* intermetallic ScMnRhPt in No. 87: ML-r2SCAN ħω_p 3.37 eV
* yttrium rhodium carbide (YRh₂C₂) in No. 70: ML-r2SCAN ħω_p 3.37 eV
* intermetallic Y₂ZnIr₆Ru₃ in No. 123: ML-r2SCAN ħω_p 4.35 eV
* Ca₃Sn₄Ge₄Rh₈Pb₃ in No. 2: ML-r2SCAN r2SCAN plasma frequency 2.55 eV
* Ti₇Ge₃N₂ in No. 65: ML-r2SCAN ħω_p 2.56 eV
* intermetallic LaMgRh₄Ga₂ in No. 166: ML-r2SCAN ħω_p 3.74 eV
* Fe2Co5Ni5 in Pmm2: ML-r2SCAN ħω_p 6.09 eV
* La₉Zn₈Ge₁₂Pt₄ in No. 71: ML-r2SCAN ħω_p 2.18 eV
* intermetallic PaPd₅Sn₂ in No. 71: ML-r2SCAN ħω_p 3.31 eV
* intermetallic AuNi₄Ga in No. 12: ML-r2SCAN ħω_p 4.79 eV
* hafnium titanium indium carbide (HfTiInC) in No. 186: ML-r2SCAN ħω_p 3.74 eV
* cobalt ruthenium boride (Co₂RuB₃) in No. 2: ML-r2SCAN ħω_p 2.68 eV
* Cu₉Mn₃Se₈S₄ in No. 38: ML-r²SCAN+rVV10 ħω_p 1.95 eV
* Hf2Pd3Al9 in C2/c: ML-r2SCAN ħω_p 2.68 eV
* intermetallic Sr₂U₂Cu in No. 71: ML-r2SCAN ħω_p 2.16 eV
* intermetallic Sr₂Au₃ZnGa₄ in No. 115: ML-r2SCAN ħω_p 5.27 eV
* La3Ni2Si4 in C2/m: ML-r2SCAN ħω_p 2.75 eV
* Mg2Al9Re10Ni3 in P-4m2: ML-r2SCAN ħω_p 2.47 eV
* niobium iridium nitride (Nb₂IrN) in No. 160: ML-r2SCAN ħω_p 4.80 eV
* indium nickel germanide (In₃Ni₂Ge₂) in No. 57: ML-r2SCAN ħω_p 3.83 eV
* Cu₃SiSn₂Pd₅Au in No. 160: ML-r2SCAN ħω_p 6.20 eV
* scandium vanadium sulfide (ScV₇S₁₃) in No. 187: ML-r²SCAN+rVV10 ħω_p 0.49 eV
* intermetallic TaTi₁₅Nb₃Sn₇ in No. 6: ML-r2SCAN ħω_p 1.70 eV
* barium calcium yttrium telluride (Ba₂CaYTe₄) in No. 10: ML-r²SCAN+rVV10 ħω_p 2.99 eV